Approximate values from a learned model for materials that may not exist.

crystal & symmetry & functional & result \\
\hline
RhPS & P213 & ML-r²SCAN & phonon free energy at 50 K 56.6 meV per atom \\
AuNbMoO6 & C2/c & ML-r²SCAN+U & E(VB) − E(VB−1) in the spin channel of the valence-band maximum 0.027 eV \\